ML estimates for known or invented materials (not simulated directly).

[ML-r2SCAN, without spin-orbit coupling, over all directions] rhombohedral yttrium tribromide in #167: electron effective mass = 1.35 electron masses
[ML-r2SCAN meta-GGA] tetragonal MgZrRh2 in #123, (001) slab: surface energy = 1.76 J/m²
[ML-HSE06 hybrid DFT] amorphous As46Sb11Ga9Te34 (remark: a learned potential made the glass): estimated gap without tail states = 1.40 eV
[ML-r2SCAN meta-GGA] orthorhombic Pb2CaO5 in #63: bulk modulus = 110 GPa
[ML-r2SCAN+rVV10] rhombohedral MnSi2N2Cl2 in #166, (0001) slab: ionization energy = 5.71 eV
[ML-r2SCAN+rVV10] Heusler Co2MnGe(111) grown on hexagonal WSe2(0001) (remark: this method failed a lab check): work of separation = 1.20 J/m²
[ML-r2SCAN meta-GGA] orthorhombic Ba2OF2 in #72: formation energy = -3.53 eV per atom
[ML-HSE06 + spin-orbit coupling] In0.25Al0.3125Ga0.4375N/Ga0.875Al0.125N interface (substrate: Al0.6875Ga0.3125N(0001)) (remark: this method failed a lab check): hole barrier from the first layer into the second = 0.18 eV
[ML-r2SCAN+rVV10] amorphous TaHfOx (Ta:Hf = 66:34) (remark: a learned potential made the glass): density = 8.16 g/cm³
[ML-HSE06 + spin-orbit coupling] Hg0.3125Zn0.5Mg0.1875Se/InP interface (substrate: InP(001)) (remark: this method failed a lab check): hole barrier from the first layer into the second = -0.24 eV
[ML-r2SCAN meta-GGA] Eu/H-terminated diamond(111) contact: interface energy = -0.55 J/m²
[ML-r2SCAN+rVV10 with HSE06 band edges] rhombohedral RhF3(01-12)/cubic Lu2O3(100) interface: valence offset (film less substrate) = -0.20 eV
[ML-r2SCAN+rVV10] tetragonal CsGdSe4 in #125: estimated band gap = 0.83 eV
[ML-HSE06 hybrid DFT] Rb2NaSbCl6 in Fm-3m: electronic permittivity = 3.00
[ML-r2SCAN meta-GGA] rhombohedral Yb3Ni7B2 in #166: plasma frequency = 2.07 eV
[ML-r2SCAN meta-GGA] YC2/β-Ga2O3(001) contact: interface energy = -1.87 J/m²
[ML-r2SCAN meta-GGA] monoclinic YTa6Sb3S6 in #12: bulk modulus = 98 GPa
[ML-DD-RSH-CAM with spin-orbit coupling] tetragonal La4Nb3VO16 in #81: estimated band gap = 6.14 eV
[ML-RPBE] orthorhombic BaCuSi in #59, (021) slab: adsorption energy of CH3 by RPBE = 0.43 eV
[an ML model of a dielectric-dependent hybrid + spin-orbit coupling] SrSnO3/SrSn0.75Zr0.25O3 interface (substrate: KNbO3(001)) (remark: this method failed a lab check): hole barrier from the first layer into the second = -0.03 eV
[ML-r2SCAN meta-GGA] crystalline TiAlN2 on top of a-Al2O3, with 2 interfacial O atoms per nm² (remark: a learned potential made the glass; this method failed a lab check): effective work function = 3.83 eV
[ML-r2SCAN meta-GGA] trigonal RbNaCrO4 in #159, temp. 300 K: isotopically pure lattice thermal conductivity = 0.79 W/(m K)
[ML-r2SCAN meta-GGA] monoclinic Ca8In8Sn23 in #12: plasma frequency = 2.87 eV
[ML-r2SCAN meta-GGA] CeThSi4 in I-4m2, (105) surface: surface energy = 1.04 J/m²